Pt3Sn(111) on CaF2(110) (fluorite structure) by ML-r2SCAN+rVV10 with HSE06 band edges => electron barrier 4.92 eV
NiAl (110)/Bi₂O₃ (010) by ML-r2SCAN+rVV10 with HSE06 band edges => electron barrier 1.05 eV
RuAl (110)/MgTiO₃ (0001) by ML-r2SCAN+rVV10 with HSE06 band edges => electron barrier 1.52 eV
Os(0001) on GaN(10−10) (wurtzite structure) by ML-r2SCAN+rVV10 with HSE06 band edges => electron barrier 1.50 eV
Bi(0001) on Si3N4(10−10) (β-silicon nitride structure) by ML-r2SCAN+rVV10 with HSE06 band edges => electron barrier 3.46 eV
RuAl (110)/MgWO₄ (010) by ML-r2SCAN+rVV10 with HSE06 band edges => electron barrier 0.68 eV
Au(111) on BaSO4(001) (baryte structure) by ML-r2SCAN+rVV10 with HSE06 band edges => electron barrier 4.95 eV
Ag (111)/La₂SiO₅ (100) by ML-r2SCAN+rVV10 with HSE06 band edges => electron barrier 3.06 eV
Cu (001)/β-gallia-structured Ga₂O₃ (100) by ML-r2SCAN+rVV10 with HSE06 band edges => electron barrier 0.43 eV
Ti (0001)/BeAl₂O₄ (101) by ML-r2SCAN+rVV10 with HSE06 band edges => electron barrier 3.66 eV
Cd(0001) on YAlO3(001) (orthorhombic perovskite structure) by ML-r2SCAN+rVV10 with HSE06 band edges => electron barrier 3.31 eV
La (111)/LiYF₄ (101) by ML-r2SCAN+rVV10 with HSE06 band edges => electron barrier 2.54 eV
Nb (110)/layered boron nitride-structured BN (0001) by ML-r2SCAN+rVV10 with HSE06 band edges => electron barrier 2.60 eV
V(110) on ZnTiO3(10−14) (ilmenite structure) by ML-r2SCAN+rVV10 with HSE06 band edges => electron barrier 0.96 eV
Au (001)/quartz-structured GeO₂ (0001) by ML-r2SCAN+rVV10 with HSE06 band edges => electron barrier 0.61 eV
Cu (001)/Cu₂O (111) by ML-r2SCAN+rVV10 with HSE06 band edges => electron barrier 0.96 eV
Au(111) on YOF(0001) (rhombohedral oxyfluoride structure) by ML-r2SCAN+rVV10 with HSE06 band edges => electron barrier 4.05 eV
Bi (0001)/La-terminated La₂SiO₅ (010) by ML-r2SCAN+rVV10 with HSE06 band edges => electron barrier 2.87 eV
CuZn (110)/tetragonal zirconia-structured ZrO₂ (001) by ML-r2SCAN+rVV10 with HSE06 band edges => electron barrier 1.11 eV
Cu (111)/rutile-structured SiO₂ (100) by ML-r2SCAN+rVV10 with HSE06 band edges => electron barrier 2.47 eV
Pt₃Sn (111)/CdF₂ (111) by ML-r2SCAN+rVV10 with HSE06 band edges => electron barrier 0.90 eV
CoAl (110)/MgO (110) by ML-r2SCAN+rVV10 with HSE06 band edges => electron barrier 2.89 eV
Tl (0001)/Zr-terminated SrZrO₃ (101) by ML-r2SCAN+rVV10 with HSE06 band edges => electron barrier 1.77 eV
V (110)/CaTiO₃ (001) by ML-r2SCAN+rVV10 with HSE06 band edges => electron barrier -0.03 eV
Os (0001)/LiYF₄ (112) by ML-r2SCAN+rVV10 with HSE06 band edges => electron barrier 4.47 eV
Rh (111)/MgTiO₃ (0001) by ML-r2SCAN+rVV10 with HSE06 band edges => electron barrier 2.28 eV
Fe (110)/LaOBr (001) by ML-r2SCAN+rVV10 with HSE06 band edges => electron barrier 1.29 eV
Ag (001)/CaWO₄ (001) by ML-r2SCAN+rVV10 with HSE06 band edges => electron barrier 0.98 eV
TiN (001)/YAlO₃ (010) by ML-r2SCAN+rVV10 with HSE06 band edges => electron barrier 3.10 eV
Mo(110) on BaO-ended BaZrO3(001) (cubic perovskite structure) by ML-r2SCAN+rVV10 with HSE06 band edges => electron barrier 1.01 eV
RuAl(110) on Y2SiO5(−111) (X2 oxyorthosilicate structure) by ML-r2SCAN+rVV10 with HSE06 band edges => electron barrier 2.88 eV
Sn (100)/LaOBr (001) by ML-r2SCAN+rVV10 with HSE06 band edges => electron barrier 1.50 eV